ML-r2SCAN meta-GGA predicts that ErRuAl (P-3m1, #164) (remark: 4f moments left out) has a saturation magnetization of 0.03 T. ML-r2SCAN meta-GGA predicts that Ti3AlRu4 (Immm) has an elastic modulus c11 of 410 GPa. ML-r2SCAN meta-GGA gives Ti3W2MoB4 (Amm2) a tensile modulus of 482 GPa. ML-r2SCAN meta-GGA gives filled skutterudite LaOs4As12 a SOC-corrected formation energy of -0.4 eV/atom. ML-r2SCAN meta-GGA gives CaIn2TiO6 (R3, #146) a vib. free energy (50 K) of 63 meV atom⁻¹. ML-r2SCAN shifted to the HSE06 gap predicts that RbPuF6 (P-31c) has a photovoltaic efficiency limit of a 0.5 μm film from direct optical transitions of 0 %. ML-r2SCAN+rVV10 predicts that Fm-3m Cu (111) on top of P-421m BaSe3 (001) has a minimum distance across the interface d_min of 2.4 Å. ML-r2SCAN meta-GGA gives V5AuPd4 (P4/mmm, #123) a worst-axis resistivity scaling figure of merit ρ0 × λ of 17 ×10⁻¹⁶ Ω m². ML-r2SCAN meta-GGA predicts that ZnGa4Al (Pm, #6) has a net spin moment of 0.00 μ_B/atom. ML-r2SCAN meta-GGA gives Ba2Mg4RuPt (Amm2, #38) (remark: probably metallic, and in good metals electrons carry most of the heat) a κph,min of 0.45 W/m·K. ML-r2SCAN meta-GGA predicts that Cu2PtAl6Ge4 (R-3m) has a density of states at the Fermi level with spin-orbit coupling of 0.22 per eV per atom. ML-r2SCAN meta-GGA gives Ti6Ge2N9 (P-3m1, #164) a SOC-corrected formation energy of -1.4 eV/atom.